Machine-learning estimates, not calculations

rhombohedral LiTaO3, interstitial W in charge state +3
functional: surrogate r2SCAN
kinetic barrier to long-range diffusion: 2.41 eV

Si2N2O (Cmc21), Ga on interstitial sites in the -1 charge state, orthorhombic
functional: estimated HSE06
migration barrier: 0.88 eV